README: all listed values are machine-learned estimates of what the stated method would give and should not be cited as calculations or measurements. Some random noise has been added.

Evaluating the interfacial segregation energy (energy at the preferred interface site, taking the semiconductor interior as zero) for a single Ti interstitial at the plane of contact between Ti and Si(001) (remark: an idealized interface) with surrogate r2SCAN gives about -2.2 eV.
For Mg on the Ge sublattice at an interface site in the Cr/Ge(001) stack (remark: an idealized interface), the surrogate r2SCAN segregation energy (final minus initial energy as the dopant leaves the semiconductor interior for the best interface site) is about -1.8 eV.
When Cl on the As sublattice paired with Mg substituting for Al at nearest-neighbour distance in zinc-blende AlAs is treated with surrogate HSE06, the neutral binding energy (referenced to the two isolated neutral defects, positive if pairing is favoured) is 2.70 eV.
The value we adopt for the surrogate r2SCAN relaxed separation work (lower of the values for leaving the impurity on the film or on the substrate) of Au(111)/rutile-type RuO2(110) with 6.8 atoms/nm² of Cl between film and substrate (remark: not checked against measurements) is about 0.7 J/m².
Property: relaxed work of separation; system: Cu(111) on bixbyite-type Y2O3(110) with 2.5 atoms/nm² of H where the two meet (remark: this method failed a lab check: a work of adhesion's change between two substrates); surrogate r2SCAN+rVV10 value: 1.1 J/m2.
For Ba(110) deposited over 1.00 ML of F on β-NaFeO2-type MgSiN2(100) (remark: this method failed its lab check), the relaxed work of separation expected from surrogate r2SCAN+rVV10 is 1.5 J/m².
The surrogate r2SCAN number for the segregation energy (energy change on moving the dopant from inside the semiconductor to its most stable interface site) of the Zn interstitial in the interfacial region of Yb/Si(110) (remark: an idealized interface) is -2.8 eV.
Result for Zn(0001) on Li2O(110) (antifluorite structure) with 11.9 atoms of B per square nanometre between them (remark: not checked against measurements), surrogate r2SCAN level, relaxed film-substrate work of separation: 0.9 J/m².
Here the relaxed adhesion energy (work per area to split the interface, minimized over which surface keeps the impurity) for an interface holding 0.60 ML of B between Cu(111) and rutile-type MgF2(100) (remark: this method failed a lab check: a work of adhesion's change between two substrates) is given by surrogate r2SCAN+rVV10 as 0.3 J/m2.
